These calculated values have been blurred a little, so none is exact

The complex formed by a Sr atom occupying a Hf lattice site and a Sn atom occupying a Hf lattice site in monoclinic hafnium(IV) oxide was studied in approximate hybrid DFT (HSE06), where its Eb (Sn_{Hf}^{0} + Sr_{Hf}^{2-} -> (Sn_{Hf}–Sr_{Hf})^{2-}, energy cost of separating the pair) equals 0.19 eV.
A zirconium–oxygen divacancy in monoclinic zirconium(IV) oxide (#14) was studied in approximate hybrid DFT (HSE06) (remark: the host may rearrange around v_O–v_Zr(+2); a lower state of v_O–v_Zr(+2) may be missing; the host may rearrange around v_Zr(0); v_Zr can rearrange into a lower defect), where its Eb (V_{O}^{2+} + V_{Zr}^{0} -> (V_{O}–V_{Zr})^{2+}, energy cost of separating the pair) equals 0.99 eV.
C on Ga's site next to interstitial N in wurtzite GaN (P63mc) was studied in approximate hybrid DFT (HSE06), where its Eb (C_{Ga}^{+} + N_{i}^{-} -> (C_{Ga}–N_{i})^{0}, energy cost of separating the pair) equals 3.58 eV.
Within approximate hybrid DFT (HSE06), Zn on Al's site next to Zr on Al's site in wurtzite AlN (P63mc) is found to have an Eb (EF at the VBM, energy cost of separating the pair) of 0.11 eV.
The complex formed by an interstitial H atom and a Sn atom occupying an In lattice site in indium gallium zinc oxide (#10) (modeled as an ordered alloy) was studied in approximate hybrid DFT (HSE06), where its Eb (Sn_{In}^{+} + H_{i}^{+} -> (Sn_{In}–H_{i})^{2+}, energy cost of separating the pair) equals -0.1 eV.
The complex formed by a Mg atom occupying a Si lattice site and a Mg atom occupying a Si lattice site in beta-trisilicon tetranitride was studied in approximate hybrid DFT (HSE06) (remark: Mg_Si–Mg_Si(-4) may not be converged), where its Eb (Mg_{Si}^{2-} + Mg_{Si}^{2-} -> (Mg_{Si}–Mg_{Si})^{4-}, energy cost of separating the pair) equals -2.32 eV.
Within approximate hybrid DFT (HSE06), the complex formed by a Zr atom occupying an Al lattice site and a Mg atom occupying an Al lattice site in α-aluminum(III) oxide is found to have an Eb (Mg_{Al}^{-} + Zr_{Al}^{-} -> (Mg_{Al}–Zr_{Al})^{2-}, energy cost of separating the pair) of -0.02 eV.
C on Si's site next to Sc on Si's site in 4H-SiC (P63mc) was studied in approximate hybrid DFT (HSE06), where its Eb (neutral defects, energy cost of separating the pair) equals 1.04 eV.